# Properties predicted by machine learning for possibly hypothetical materials

crystal; symmetry; method; linear spin-splitting coefficient of the conduction band [eV Å]
MnC6O2N6H8; No. 12; ML-r2SCAN with spin–orbit coupling; 0.000
RbHgAuO2; Cmme; ML-r2SCAN with spin–orbit coupling; 0.000
CsInW2O8; P-3m1; ML-r2SCAN with spin–orbit coupling; 0.000
K3Ag5Br8; No. 166; ML-r2SCAN with spin–orbit coupling; 0.000
Tl2Re3Se6; C2/c; ML-r2SCAN with spin–orbit coupling; 0.000
CaBi3O4Cl3; I4mm; ML-r2SCAN with spin–orbit coupling; 0.259
Si2Ge3O10; C2/m; ML-r2SCAN with spin–orbit coupling; 0.000
In3SbS3; No. 8; ML-r2SCAN with spin–orbit coupling; 0.480